Estimated by a model fitted to DFT

{"formula": "4H-carborundum", "case": "As-N pair (AsSi–NSi)", "xc": "ML-estimated hybrid DFT (HSE06)", "remark": "shallow levels aren't counted", "trap level E_t − E_v (+/0) [eV]": 1.93}
{"formula": "HfO2 (hafnium(IV) oxide)", "sg": "Pca2_1", "case": "Li-P pair (LiHf–PHf)", "xc": "surrogate hybrid DFT (HSE06)", "pair binding energy (neutral pair from neutral constituents, positive if bound) [eV]": 4.47}